Properties predicted by machine learning

We ran ML-DFT-r2SCAN on Ba3 Ge2 O8 Sr1 [P1] (remark: without LO-TO splitting) and found that its highest zone-center phonon is 783 cm⁻¹. When Ge1 O14 Ti3 Y4 [R3̄m] is calculated with ML-DFT-HSE06, the predicted band gap is 4.60 eV. When Cr2 Rb6 Se7(100) [C2] is calculated with ML-r2SCAN+rVV10, the surface energy is 0.26 J/m². We ran ML-DFT-r2SCAN on W alloyed with Fe (T = 600 K) and found that its free energy of segregation to grain boundaries is -0.91 eV. We ran ML-DFT-r2SCAN on a neutral vacancy on the Ti sublattice in Ga1 Ti3 [P3̄] (Ti-rich limit) and found that its formation energy is 2.11 eV. We ran ML-HSE06+SOC on Si0.53125Ge0.40625Sn0.0625/Al0.6875Ga0.3125As0.75Sb0.25 on Si0.03Ge0.97(001) (remark: this method failed a lab check) and found that its electron barrier from the first layer into the second is 0.34 eV. When Ge4 S7 Te1 [P6₃mc] is calculated with ML-DFT-HSE06, the predicted band gap is 1.44 eV. We ran ML-r2SCAN, quasi-harmonic to first order on ZrRh4Ir [F-43m] and found that its mean linear thermal expansion at 300 K by r2SCAN is 8.1 10⁻⁶/K. When Sr6La4Sc3N9 [Im-3m] is calculated with ML-DFT-r2SCAN, the mean linear thermal expansion at 300 K is 10.5 ppm/K. We ran ML-DFT-r2SCAN on the (101) surface of MoAl2Te [P-1] and found that its work function is 4.27 eV. We ran ML-r2SCAN with HSE06's shift on amorphous Nb₀.₉Hf₀.₁OxNy (N/(N+O) = 0.31) (remark: a learned potential made the glass; this method failed a lab check) and found that its predicted Tauc gap is 3.15 eV. When La6 S12 Ta1 [P3̄] is calculated with ML-DFT-r2SCAN, the plasma frequency is 0.91 eV. We ran ML-r2SCAN with HSE06 band edges on a Sb-on-Ta antisite defect in Ag2 O6 Sb1 Ta1 [Pbca] (at the allowed chemical potentials that minimize its formation energy) (remark: further charges may be stable) and found that its formation energy with Fermi level in mid gap is -0.03 eV. We ran ML-r2SCAN+rVV10 on TaN(112̄0) [P6̄m2]/Sr₂PdO₃(001) [Immm] (remark: this method failed a lab check) and found that its work of separation is 2.29 J/m². When Al and Ca on each other's sites in Al3 Ca3 Pd2 Pt1 Rh3 [Pmmm] (charge: 0) is calculated with ML-DFT-r2SCAN, the energy to exchange two nearby atoms is 1.61 eV. When an a-Al₀.₆La₀.₄O₁.₅/MoS₂ monolayer gate stack is calculated with ML-r2SCAN with hybrid band edges (remark: a learned potential made the glass; this method failed a lab check), the electron barrier is 3.25 eV. When I on Se's site in ScAlSe3 [R-3] is calculated with ML-r2SCAN+rVV10 with HSE06 band edges (remark: further charges may be stable), the transition level above valence band (+1/0) is 1.99 eV. We ran ML-DFT-HSE06 on Br2 Cd1 O2 Pb2 [C2/m] and found that its predicted band gap is 3.14 eV. When Ga and Ca on each other's sites in Ca1 Ga1 Nb6 [Cmcm] (charge: 0) is calculated with ML-DFT-r2SCAN, the energy to exchange two nearby atoms is 1.35 eV. We ran ML-r2SCAN with HSE06 band edges on an In-for-Bi substitution in Bi₂Ti₂O₇ (bismuth pyrotitanate) [C2/m] (at the allowed chemical potentials that minimize its formation energy) (remark: further charges may be stable) and found that its formation energy with Fermi level in mid gap is 0.48 eV. When amorphous As₃₃Ge₁₈S₂₉Si₂₀ is calculated with an ML model of a learned potential, the density is 3.28 g/cm³. We ran ML-r2SCAN+rVV10 on Mg3Cd(O2)F6 [R-3] and found that its predicted band gap is 3.49 eV. When Ag1 Ba2 Ca1 Sr1(102) [P4/mmm] is calculated with ML-RPBE, the adsorption energy of N by RPBE is -1.09 eV. When a dilute Te solute in Nb (columbium) [Im3̄m] is calculated with ML-DFT-r2SCAN, the heat of solution from its element is -0.65 eV. When amorphous Pb₀.₆₄Hf₀.₂₃Al₀.₁₃O₁.₂₉₅ is calculated with ML-r2SCAN+rVV10 (remark: a learned potential made the glass), the formation energy is -2.23 eV/atom. We ran ML-DFT-r2SCAN on Ca4 S3 Se2 Sn1 [R3̄m] (remark: without LO-TO splitting) and found that its highest zone-center phonon is 276 cm⁻¹. We ran ML-DFT-HSE06 on Cu₂O(SeO₃) (copper oxoselenite) [C2/m] and found that its predicted band gap is 2.91 eV. We ran ML-DFT-r2SCAN on Ba2 S3 [I4₁md] and found that its electronic permittivity by r2SCAN is 4.79. When H2 K2 O13 Sr3 Ti4(100) [Fmm2] is calculated with ML-r2SCAN+rVV10, the surface energy is 0.46 J/m². We ran ML-DFT-HSE06 on Cr1 K1 P2 S1 Se6 [P2₁] and found that its predicted band gap is 2.43 eV. We ran ML-r2SCAN+D3 on amorphous Ga19As5S76 (remark: a learned potential made the glass) and found that its predicted gap without tail states is 1.65 eV. We ran ML-DFT-HSE06 on H3 O8 Ti1 Y3(101̄) [P2₁/m] (from the bulk band edges) and found that its ionization energy is 6.91 eV.